Machine-learning estimates for real and hypothetical materials (not simulated directly):

We ran ML-r2SCAN meta-GGA on amorphous As37Ge35Te14S14 (remark: a learned potential made the glass) and found that its ε(0) is 20.
We ran ML-r2SCAN+rVV10 on bilayer YPS4 (remark: this method failed a lab check) and found that its reversible work of separation per unit interface area is 0.22 J/m^2.
When tetragonal Zn8Ta (I4/mmm) is calculated with ML-r2SCAN meta-GGA, the E_f is 0.0 eV/atom.
We ran ML-r2SCAN meta-GGA on NbISi (Pnma) and found that its plasma energy ħω_p is 2.0 eV.
When P42/nmc Zn3P2(001) deposited on Fm-3m VN(100) is calculated with ML-r2SCAN+rVV10 (remark: this method failed a lab check), the work of separation (WoS) is 1.0 J/m^2.
We ran ML-r2SCAN meta-GGA on the tetragonal SnTa6Zr(001) surface (P4/mmm) and found that its E_ads(Cl) from r2SCAN is -2.8 eV.
We ran ML-r2SCAN+rVV10 on monoclinic ordered Ga0.25Al0.75P (C2/m) (temperature: 300) and found that its Tr(κL)/3 of the isotopically pure material at 300 K (BTE, r2SCAN functional) is 40 W m⁻¹ K⁻¹.
When Hf3TiSb6 (P4/nmm) is calculated with ML-HSE06 hybrid DFT, the predicted electronic band gap is 0.0 eV.
We ran ML-r2SCAN+rVV10 on orthorhombic ordered SnSe0.5S0.5 (Pmc21) (remark: without LO-TO splitting) and found that its ω_max(Γ) is 263 1/cm.
We ran ML-r2SCAN meta-GGA on the rhombohedral Pd6Cd3Tl4Er2Ca6(20-25) surface (R3) and found that its E_vac − EF is 3.3 eV.
We ran ML-r2SCAN+rVV10 on the tetragonal YbAgBa2O4(100) surface (P4/mmm) and found that its γ_surf is 0.9 J/m^2.
When O in the Au matrix (T = 400 K) is calculated with ML-r2SCAN meta-GGA, the grain boundary segregation free energy is -0.4 eV.
We ran ML-r2SCAN+rVV10 on triclinic Si20H18Te2O8 (P-1) and found that its E_f is -0.6 eV/atom.
We ran ML-r2SCAN and HSE06 on orthorhombic SnCaSr2Na2O6 (Fddd) and found that its low-frequency dielectric constant is 12.
When monoclinic HgCu2GeTe2S2 (C2) is calculated with ML-r2SCAN+rVV10, the incompressibility is 64 GPa.
When a-Sb0.42Te0.18Se0.4 is calculated with ML-r2SCAN with HSE06's shift (remark: a learned potential made the glass; this method failed a lab check), the predicted Tauc optical gap is 1.0 eV.
When monoclinic Th5As4Te (C2/m) is calculated with ML-r2SCAN meta-GGA, the incompressibility is 98 GPa.
We ran ML-r2SCAN with HSE06 band edges on the point defect O_F in monoclinic ordered K0.5Na0.5ScSn2F8 (P21) (remark: further charges may be stable) and found that its trap level Et − Ev (0/-1) is 1.4 eV.
When the trigonal Cd4BH4I7(01-11) surface (P3m1) is calculated with ML-r2SCAN+rVV10, the γ_surf is 0.2 J/m^2.
We ran ML-r2SCAN with hybrid band edges on an amorphous Tm2Zn2O5/GaN stack (remark: a learned potential made the glass; this method failed a lab check; 4f levels left out) and found that its conduction-edge offset (insulator minus the semiconductor) is 0.4 eV.
When a pair of Nb_Pt and Pt_Nb antisite defects in orthorhombic Pt3Nb2 (Immm) (charge: 0) is calculated with ML-r2SCAN meta-GGA, the energy required to interchange two atoms on nearby lattice sites is 1.4 eV.
When the interface of Si0.8125Ge0.1875 with Ge on GaAs(110) is calculated with ML-HSE06 + SOC (remark: this method failed a lab check), the band offset VBM(first layer) − VBM(second layer) is -0.5 eV.
We ran ML-r2SCAN+rVV10 with HSE06 band edges on P42/nmc ZrO2(100)/P42/mnm GeO2(110), coincidence cell 2 and found that its band offset VBM(film) − VBM(substrate) is 0.0 eV.
When P63/mmc BN(0001) deposited on C2/m AlNbO4(20-1) is calculated with ML-r2SCAN+rVV10 (remark: this method failed a lab check), the work of separation (WoS) is 0.4 J/m^2.